Crystal	Space group	Theory	Plasma frequency [eV]
NiRuScY	P4mm	ML-r2SCAN	4.0
Ge2I4LaZr	P-6m2	ML-r2SCAN	2.2
AsGa2Ti5	Amm2	ML-r2SCAN	2.3
HfCoRuGa	F-43m	ML-r2SCAN	1.4